Properties predicted by machine learning for materials that may not exist

[ML-r2SCAN] amorphous Si85K15 oxynitride with 67% N (remark: a learned potential made the glass): dielectric constant κ (static) = 7.6
[ML-HSE06] BaAu2O4 (space group I4_1/a), oxygen monovacancy (V_O) (remark: further charges may be stable): (1−/0) thermodynamic transition level above the valence band edge = 2.18 eV
[ML-HSE06, on the structure from r²SCAN] La2MgZrO6 (space group P21/c): optical permittivity ε_opt = 4.17
[ML-r²SCAN+rVV10 with HSE06 band edges] C2/m Nb6C5(021) on P21/c XeF4(100) (remark: this method failed a lab check): Ec − EF at the interface = 1.69 eV
[ML-r²SCAN+rVV10] Pd(001) on KCl(110) (rock salt structure) (remark: this method failed a lab check): work of separation (WoS) = 0.66 J/m2
[ML-r²SCAN and r²SCAN+rVV10] AlPS4 (aluminum thiophosphate) (space group P2_1/c): optical permittivity ε_opt = 4.09
[ML-r2SCAN] amorphous Y55Si36Ti9 oxide (remark: a learned potential made the glass): ΔEf = -3.44 eV per atom
[ML-HSE06+SOC] In0.625Al0.1875Ga0.1875P/GaAs0.5625P0.4375, (001) orientation, at the in-plane lattice constant of GaAs (remark: this method failed a lab check): conduction band offset of GaAs0.5625P0.4375 with respect to In0.625Al0.1875Ga0.1875P = 0.05 eV
[ML-r2SCAN] YIrAsO (space group P4/nmm), neutral yttrium monovacancy (V_Y), in the yttrium-rich limit: energy of formation = 6.16 eV
[ML-r2SCAN] amorphous Co72Ti14B14 (at.%) (remark: a learned potential made the glass): energy of formation = -0.06 eV per atom
[ML-r2SCAN] amorphous W12B17N71 (at.%) (remark: a learned potential made the glass; the modulus is about 15% above a fully relaxed glass's): modulus of elasticity in tension = 82 GPa
[ML-r²SCAN with HSE06 band edges] CdAl2O4 (space group Cmcm), Yb on Cd's site, in the growth that favours it most (remark: further charges may be stable): defect formation enthalpy with the Fermi energy at midgap = -0.01 eV